- Ba2GaNbO6 in Fm-3m, Cl atom occupying an O lattice site: ML-HSE06 (remark: further charges may be stable) (1+/0) donor level above the valence band 3.99 eV
- MoSeS in P-3m1, F atom occupying a S lattice site: ML-HSE06 (remark: further charges may be stable) (1+/0) donor level above the valence band 0.46 eV
- Ca6Sb2AsP in P21/c, Zn atom occupying a P lattice site: ML-HSE06 (remark: further charges may be stable) (1+/0) donor level above the valence band 0.66 eV
- MgCrO4 in Cmcm, H in an interstitial position: ML-DD-RSH-CAM (remark: further charges may be stable) (1+/0) donor level above the valence band 2.19 eV
- Sc6WO12 in R-3, interstitial Li: ML-HSE06 (remark: further charges may be stable) (1+/0) donor level above the valence band 3.84 eV
- NdMoO4Br in P-1, Co atom occupying a Nd lattice site: ML-DD-RSH-CAM (remark: further charges may be stable; 4f levels left out) (1+/0) donor level above the valence band 0.14 eV
- AgAlO2 in Pna21, Ho atom occupying an Al lattice site: ML-HSE06 (remark: further charges may be stable; 4f levels left out) (1+/0) donor level above the valence band 0.44 eV
- K3MnN3 in C2/m, vanadium atom occupying a Mn lattice site: ML-HSE06 (remark: further charges may be stable) (1+/0) donor level above the valence band 0.59 eV
- K5InSe4 in P21/c, Sn atom occupying a K lattice site: ML-HSE06 (remark: further charges may be stable) (1+/0) donor level above the valence band 2.02 eV
- MgGa2SiAs4 in I-42m, Sn atom occupying a Ga lattice site: ML-r2SCAN with HSE06 band edges (remark: further charges may be stable) (1+/0) donor level above the valence band 1.58 eV
- Y2Te3 in Fddd, missing Te atom: ML-r2SCAN+rVV10 with HSE06 band edges (remark: further charges may be stable) (1+/0) donor level above the valence band 1.13 eV
- NbRuSb in F-43m, interstitial Li: ML-DD-RSH-CAM (remark: further charges may be stable) (1+/0) donor level above the valence band 0.92 eV